# Approximate values from a learned model for possibly hypothetical materials (not first-principles results)

| Compound | Symmetry | Case | Functional | Remark | Result |
|---|---|---|---|---|---|
| Ti9Ga2CoO20 | P-1 | - | ML-HSE06 | - | estimated bandgap 1.12 eV |
| SiS2 | P2_1/c, no. 14 | P substitutional on Si | ML-r2SCAN with HSE06 band edges | further charges may be stable | (0/1+) donor level above the valence band 2.50 eV |
| W | Im-3m | dilute Si solute | ML-r²SCAN | - | solution energy referenced to the solute's elemental chemical potential 0.53 eV |
| SrPbSiO4 | P212121 | Sr migration by the vacancy mechanism, charge: 3, path: the easiest | ML-HSE06 on a learned potential's paths | - | activation energy for migration 1.92 eV |
| KHgTlTe | F-43m, no. 216 | absolute temperature 300 K | ML-r2SCAN+rVV10 | - | isotopically pure κ_ph 0.38 W/mK |
| LaCrO3(100) on GdAlO3(100), lattice match 2 | - | - | ML-r2SCAN+rVV10 with HSE06 band edges | 4f levels left out | VBM of LaCrO3 relative to GdAlO3 1.12 eV |
| Cu31Zn6Ga14 | Pmn2_1, no. 31 | (210) slab | ML-r²SCAN | - | γ_surf 1.26 J m⁻² |
| ThSi | Pnma | (210) surface | ML-r2SCAN+rVV10 | - | E_vac − E_F 3.41 eV |
| Ac8YSc7S24 | P3m1, no. 156 | - | ML-r2SCAN+rVV10 | - | elastic shear modulus 32.4 GPa |
| YRuO4 | Cmcm, no. 63 | - | ML-r2SCAN and PBEsol+U | - | electronic dielectric constant 9.6 |
| Sr3Y2Cu6F30 | I422 | - | ML-r²SCAN | - | hole eff. mass 17.5 mₑ |
| Zr3Zn4As2Pd11 | Amm2, no. 38 | - | ML-r²SCAN | - | plasma energy 2.78 eV |
| Sc(10-10)/HfSe2 monolayer | - | - | ML-r2SCAN+rVV10 | - | unrelaxed work of adhesion 2.23 J m⁻² |
| LaLuCrB6 | Pbam, no. 55 | (311) slab | ML-r²SCAN | - | γ_surf 2.15 J m⁻² |
| Pd2AuTe6 | P-31m, no. 162 | - | ML-r²SCAN | - | plasma energy 5.02 eV |
| V(110)/B-type pentoxide-type Nb2O5(100) | - | - | ML-r2SCAN+rVV10 with HSE06 band edges | - | Schottky barrier height for electrons 0.36 eV |
| TiAlN2(001) [rock salt (100)]/hexagonal MoTe2(0001) interface | - | - | ML-r2SCAN+rVV10 with HSE06 band edges | this method failed a lab check | Schottky barrier height for electrons 0.26 eV |
| I41/amd TaBO4(100) on Fm-3m BaF2(110) | - | - | ML-r2SCAN+rVV10 with HSE06 band edges | - | VBM of TaBO4 relative to BaF2 1.78 eV |
| V5P2N | Pbam | - | ML-r²SCAN | - | formation energy per atom -0.97 eV per atom |
| amorphous Ta81Hf19 oxide | - | - | ML-r2SCAN+rVV10 | a learned potential made the glass | mass density ρ_m 7.85 g/cm³ |
| Cu(110)/PbI2 monolayer | - | - | ML-r2SCAN+rVV10 with HSE06 band edges | this method failed a lab check | Schottky barrier height for electrons -0.22 eV |
| AlGaAs2(100) [zincblende (110)] deposited on cubic GeTe(110) | - | - | ML-r2SCAN+rVV10 | this method failed a lab check | work of separation 0.80 J m⁻² |
| amorphous As70Si30 oxide | - | - | ML-r2SCAN+rVV10 | a learned potential made the glass | formation energy relative to the pure elements -1.95 eV per atom |
| MnGaIrO6 | C2/c, no. 15 | - | ML-r²SCAN | - | formation energy per atom -1.46 eV per atom |
| ordered BeTe0.6Se0.4 | I-4m2, no. 119 | I substitutional on Te | ML-HSE06 | further charges may be stable | (1-/0) acceptor level above the valence band 2.74 eV |
| K8RaCa2Bi2Br20 | R3m, no. 160 | - | ML-r2SCAN+rVV10 | - | electron effective mass 1.42 mₑ |
| GaN(10-10)–TaMoN interface | - | - | ML-r²SCAN | - | interfacial energy γ 0.21 J m⁻² |
| Mg2Tl2InSnI9 | P-1 | - | ML-r2SCAN and r2SCAN+rVV10 | - | ε_s 19.2 |
| amorphous As15Te10Se75 | - | - | ML-r2SCAN+D3 | a learned potential made the glass | estimated bandgap without tail states 1.43 eV |
| Y in Ag at 400 K | - | - | ML-r²SCAN | - | GB segregation free energy -0.48 eV |
| La2V3O8 | R3 | at 300 K | ML-r2SCAN+U | - | isotopically pure κ_ph 3.3 W/mK |
| largely disordered Hf3W/ZrO2 gate stack | - | - | ML-r²SCAN | a learned potential made the glass | unrelaxed W_sep 4.68 J m⁻² |